Surrogate-model predictions

- tetragonal BiOI(001) covered by hexagonal Hf5Ge3(10-10): ML-estimated r2SCAN+rVV10 (remark: this method failed a lab check: work of separation) interface separation energy 1.05 J/m²
- Pm-3m YMg(100) on Cmcm ZrSi(111): ML-estimated r2SCAN+rVV10 interface separation energy 2.17 J/m²
- Au(111) coating on MgTiO3(10−14): ML-estimated r2SCAN+rVV10 (remark: this method failed a lab check: a work of adhesion's change between two substrates) work of interfacial separation per unit area 0.68 J/m²
- monoclinic ZnWO4(110) covered by orthorhombic Cu3Sn(001): ML-estimated r2SCAN+rVV10 (remark: this method failed a lab check: work of separation) interface separation energy 0.94 J/m²
- orthorhombic YScO3(110) covered by orthorhombic Pd3B(010): ML-estimated r2SCAN+rVV10 (remark: this method failed a lab check: work of separation) interface separation energy 1.48 J/m²
- orthorhombic Sr2Sn(001) covered by orthorhombic Ni3B(010): ML-estimated r2SCAN+rVV10 (remark: this method failed a lab check: work of separation) interface separation energy 2.34 J/m²
- orthorhombic IrGe(011) covered by monoclinic NbSb2(20-1): ML-estimated r2SCAN+rVV10 interface separation energy 1.72 J/m²
- cubic BaZrO3(100) covered by cubic Mo3Ge(100): ML-estimated r2SCAN+rVV10 (remark: this method failed a lab check: work of separation) interface separation energy 1.74 J/m²
- Fm-3m Rh2P(111) on F-43m AlP(110): ML-estimated r2SCAN+rVV10 (remark: this method failed a lab check: work of separation) interface separation energy 1.63 J/m²
- P-3m1 MgAl2C2(10-11) on P-3m1 BaMg2P2(10-11): ML-estimated r2SCAN+rVV10 interface separation energy 0.86 J/m²
- P-62m Pt2Ge(10-10) on R-3m NaInSe2(11-20): ML-estimated r2SCAN+rVV10 (remark: this method failed a lab check: work of separation) interface separation energy 1.33 J/m²
- cubic BaSnO3(100) covered by tetragonal InGaAs2(100) [zincblende (110)]: ML-estimated r2SCAN+rVV10 interface separation energy 1.16 J/m²
- Pm-3m TbHg(110) on P63/mmc Hf(10-10): ML-estimated r2SCAN+rVV10 interface separation energy 2.87 J/m²
- TaN(11-20) (P-62m) covered by tetragonal CrO2(100): ML-estimated r2SCAN+rVV10 interface separation energy 2.33 J/m²
- cubic Rh2P(100) covered by orthorhombic Ni2Si(100): ML-estimated r2SCAN+rVV10 interface separation energy 4.69 J/m²
- monoclinic Ag2SiS3(10-1) covered by orthorhombic PtSi(011): ML-estimated r2SCAN+rVV10 (remark: this method failed a lab check: work of separation) interface separation energy 0.81 J/m²